Machine-learning estimates, not calculations

formula; symmetry; system; method; remark; result
zinc-blende AlAs; F-43m; Zn on Al's site next to Zr on Al's site; ML-predicted HSE06 hybrid DFT; -; E_bind (positive means attraction) for (Zn_Al–Zr_Al) (q = 0) formed from Zn_Al (q = -1) + Zr_Al (q = +1) 0.4 eV
monoclinic HfO₂; P2₁/c; pair made of Lu replacing Hf and Te replacing O (Lu_Hf–Te_O); estimated HSE06 hybrid DFT; shallow levels aren't counted; (-1/+1) level relative to the valence band maximum 2.3 eV
BN; F-43m; La on B's site next to Sn on B's site; ML-predicted HSE06 hybrid DFT; -; E_bind (positive means attraction) for (La_B–Sn_B) (q = +1) formed from La_B (q = 0) + Sn_B (q = +1) -0.03 eV
diamond-cubic Ge; Fd-3m; Ca on Ge's site next to interstitial C; ML-HSE06 hybrid DFT; shallow levels aren't counted; (-1/0) level's depth below the conduction band minimum 0.31 eV
Al₂O₃; C2/m; migration of the Fe_Al–V_Al pair, θ-phase, doubly negative; ML-predicted HSE06 hybrid DFT; -; migration barrier 2.8 eV
GeO₂; P3₁21; migration of the N_O–V_O pair, α-quartz, triply positive; surrogate r2SCAN meta-GGA; -; migration barrier 2.59 eV
4H-SiC; P63mc; Cl on C's site next to Sc on C's site; ML-HSE06 hybrid DFT; shallow levels aren't counted; (+3/+4) level relative to the valence band maximum 0.16 eV
zinc-blende Si₀.₅Ge₀.₅; -; pair made of Mg replacing Ge and O replacing Si (Mg_Ge–O_Si), ordered alloy structure; ML-estimated HSE06 hybrid DFT; -; E_bind (positive means attraction) for (Mg_Ge–O_Si) (q = -1) formed from Mg_Ge (q = -2) + O_Si (q = +1) 2.13 eV
2H-MoS₂; P6₃/mmc; pair made of Nb replacing Mo and a Cl interstitial (Nb_Mo–Clᵢ); ML-predicted HSE06 hybrid DFT; -; E_bind (positive means attraction) for EF at the VBM 0.78 eV
GaSb; -; migration of the Mo_Ga–V_Ga pair, net charge 0; ML-estimated HSE06 hybrid DFT; -; migration barrier 1.86 eV
GaAs; -; pair made of a Be interstitial and a Cr interstitial (Beᵢ–Crᵢ); estimated HSE06 hybrid DFT; -; E_bind (positive means attraction) for (Beᵢ–Crᵢ) (q = +3) formed from Beᵢ (q = +2) + Crᵢ (q = +1) -0.35 eV
NiSi; Pnma; Sb migration by the vacancy mechanism, orthorhombic, on Si's site, paired with a vacancy of Si; surrogate r2SCAN meta-GGA; -; migration barrier 1.77 eV
anatase TiO2; I41/amd; Hf on Ti's site next to Sc on Ti's site; estimated HSE06 hybrid DFT; shallow levels aren't counted; acceptor ionization energy (-1/0) 0.83 eV
baddeleyite (ZrO₂); -; pair made of Be replacing Zr and a Li interstitial (Be_Zr–Liᵢ); estimated HSE06 hybrid DFT; shallow levels aren't counted; (-1/+1) level relative to the valence band maximum 1.19 eV
zinc-blende InP; F-43m; vacancy of In next to interstitial Li; ML-HSE06 hybrid DFT; -; E_bind (positive means attraction) for (V_In–Liᵢ) (q = -2) formed from V_In (q = -3) + Liᵢ (q = +1) 1.69 eV
AlN; -; pair made of Cl replacing N and a Ni interstitial (Cl_N–Niᵢ); ML-HSE06 hybrid DFT; shallow levels aren't counted; (0/+1) level relative to the valence band maximum 4.91 eV